{"formula": "a-Zr-Si-Ge-As (16 at.% Si, 6 at.% Ge and 4 at.% As, balance Zr)", "xc": "ML-r2SCAN with HSE06's shift", "remark": "a learned potential made the glass; this method failed a lab check", "predicted Tauc gap [eV]": 2.77}
{"formula": "AlP₀.₃₁₂₅As₀.₆₈₇₅/Cd₀.₉₃₇₅Mg₀.₀₆₂₅S₀.₉₃₇₅Te₀.₀₆₂₅ heterojunction grown on GaAs(001)", "xc": "ML-HSE06+SOC", "remark": "this method failed a lab check", "valence band offset of AlAs₀.₆₈₇₅P₀.₃₁₂₅ with respect to Cd₀.₉₃₇₅Mg₀.₀₆₂₅S₀.₉₃₇₅Te₀.₀₆₂₅ [eV]": 0.57}
{"formula": "InOBr homobilayer", "xc": "ML-r2SCAN+rVV10", "remark": "this method failed a lab check", "separation work [J m-2]": 0.214}
{"formula": "Ni3 Te2(011̄2) surface", "sg": "No. 155", "xc": "ML-r2SCAN", "surface formation energy [J m-2]": 0.60}
{"formula": "Bi15 Mg7 O46 Pd7 V1", "sg": "No. 1", "xc": "ML-r2SCAN", "remark": "without LO-TO splitting", "maximum zone-center phonon frequency (no LO-TO splitting) [cm-1]": 748}
{"formula": "copper (Cu)", "case": "isolated Nb impurity", "xc": "ML-r2SCAN", "solution energy relative to the elemental solute [eV]": 1.32}
{"formula": "melt-quenched amorphous Si-Cu-Mo-H (26 at.% Cu, 24 at.% Mo and 12 at.% H, balance Si, density 2.561 g/cm³)", "xc": "ML-r2SCAN", "remark": "a learned potential made the glass", "static dielectric constant ε_0": 17.8}
{"formula": "La(111) on TiN(110) (rock salt structure)", "xc": "ML-r2SCAN+rVV10", "remark": "this method failed a lab check", "work of interfacial separation per unit area [J m-2]": 3.17}
{"formula": "Nb(110) (Im3̄m) on top of Ba₄Sb₂O(101) (I4/mmm)", "xc": "ML-r2SCAN+rVV10", "remark": "this method failed a lab check", "interface separation energy [J m-2]": 1.29}
{"formula": "Mg6 Ru1 Zn12(0001) surface", "sg": "No. 148", "xc": "an ML model of the study of adsorption in HSE06+D4 (starting from r2SCAN's structures)", "E_ads(H) from HSE06+D4 [eV]": -0.25}
{"formula": "melt-quenched amorphous aluminum tin gallium oxide (Sn/(Al+Sn+Ga) = 0.16, Ga/(Al+Sn+Ga) = 0.14)", "xc": "ML-r2SCAN+rVV10", "remark": "a learned potential made the glass", "formation energy per atom [eV/atom]": -2.75}
{"formula": "Fe3 Mn1 N4", "sg": "No. 215", "xc": "ML-r2SCAN", "K_0 [GPa]": 167}
{"formula": "As2 S1 Se1 Te1", "sg": "No. 14", "xc": "ML-r2SCAN+rVV10", "remark": "without LO-TO splitting", "maximum zone-center phonon frequency (no LO-TO splitting) [cm-1]": 329}
{"formula": "In6 Tl9 Y5", "sg": "No. 221", "xc": "ML-PBEsol", "predicted E_g [eV]": 0.00}
{"formula": "ordered MgTe₀.₂₅S₀.₇₅", "sg": "No. 2", "case": "nitrogen at the sulfur position (N_{S})", "xc": "ML-r2SCAN+rVV10 with HSE06 band edges", "remark": "further charges may be stable", "(0/1−) thermodynamic transition level above the valence band edge [eV]": 0.25}
{"formula": "P63/mmc Sr(0001) on Fd-3m C(100), fit 2", "xc": "ML-r2SCAN+rVV10 with HSE06 band edges", "remark": "this method failed a lab check", "n-type Schottky barrier [eV]": 4.16}